Estimates from a network trained on simulations for real and hypothetical materials (not first-principles results):

1. Au6Ga2InCa10Sr5 (space group C2/m, No. 12): ML-DFT-r2SCAN interband ε2 at 1.25 eV 23.5
2. AlZn6Pd2 (space group C2/m, No. 12): ML-DFT-r2SCAN interband ε2 at 1.25 eV 25.1
3. Ag2RhPt (space group Pmma, No. 51): ML-DFT-r2SCAN interband ε2 at 1.25 eV 33.8
4. Pt2IrZn2 (space group C2/m, No. 12): ML-DFT-r2SCAN interband ε2 at 1.25 eV 39.9
5. ZnCu3Sr4 (space group Pmm2, No. 25): ML-DFT-r2SCAN interband ε2 at 1.25 eV 19.2
6. CoCuV6 (space group Pm-3, No. 200): ML-DFT-r2SCAN interband ε2 at 1.25 eV 63
7. AlPtRh (space group P63/mmc, No. 194): ML-DFT-r2SCAN interband ε2 at 1.25 eV 31.9
8. In3ZnRh2Y3 (space group P-62m, No. 189): ML-DFT-r2SCAN interband ε2 at 1.25 eV 27.7
9. In2Ti3CsSb4Te5 (space group Cmcm, No. 63): ML-r2SCAN+rVV10 interband ε2 at 1.25 eV 14.0
10. CaBe2Ga16Ir4Rh5 (space group Cmcm): ML-DFT-r2SCAN interband ε2 at 1.25 eV 22.4
11. Cu9Si2Ge (space group Pm, No. 6): ML-DFT-r2SCAN interband ε2 at 1.25 eV 20.3
12. Y2Mg (space group P4/mmm): ML-DFT-r2SCAN interband ε2 at 1.25 eV 22.1